crystal & space group & functional & bulk resistivity × electron mean free path [×10⁻¹⁶ Ω m²] \\
\hline
Y$_2$Pt$_6$P & R$\bar{3}$m, #166 & ML-DFT (r2SCAN) & 19 \\